Approximate values from a learned model (not first-principles results):

Crystal & Method & Remark & Energy of formation [eV per atom] \\
\hline
amorphous Al–P–Si–O–N (18.9 at.% Al, 11.9 at.% P, 4.2 at.% Si, 61.7 at.% O and 3.2 at.% N) & ML-r²SCAN+rVV10 & a learned potential made the glass & -2.81 \\